Rough figures, taken from calculations and perturbed at random

Crystal & Space group & Case & Method & Remark & Result \\
\hline
wurtzite GaN & - & first-neighbour pair formed by a vacancy on the Ga sublattice and the Cd-on-Ga substitution & approximate HSE06 & Cd_Ga–v_Ga can rearrange into a lower defect & location of ε(-2/-3) above the valence band edge 2.28 eV \\
diamond cubic Si & Fd-3m & In substituting for Si as a nearest neighbour of O at an interstitial site & approximate HSE06 & - & E(0/-1) − E_VBM 0.9 eV \\
diamond & - & interstitial C next to interstitial C & approximate HSE06 & - & energy of the +1/0 transition above the valence band top 0.26 eV \\
θ-Al2O3 & - & Hf occupying one Al site as a nearest neighbour of a vacant O site & approximate HSE06 & at or just beyond a band edge in HSE06 & -1/-3 thermodynamic level (from VBM) 6.83 eV \\
polar orthorhombic HfO2 & - & N substituting for O with the H interstitial as its nearest neighbour & approximate HSE06 & the host may rearrange around N_O–H_i(+6); N_O–H_i(+6) may not be converged & E(+6/+4) − E_VBM 1.02 eV \\
hafnon (HfSiO4) & - & complex of Y at a Hf site and Y replacing a Hf atom & approximate HSE06 & - & position of the -1/-2 level above the VBM 0.72 eV \\
bulk hexagonal BN & - & Mg at a site normally held by B with the B vacancy as its nearest neighbour & approximate HSE06 & Mg_B–v_B(-1) has rearranged away from the named sites; Mg_B–v_B(-2) may not be converged; Mg_B–v_B can rearrange into a lower defect & thermodynamic -1/-2 level above the valence band 3.38 eV \\
β-Ga2O3 & - & nearest-neighbor pair of a H atom at an interstitial site and Ti on the Ga site & approximate HSE06 & - & +2/+1 level relative to the VBM 3.05 eV \\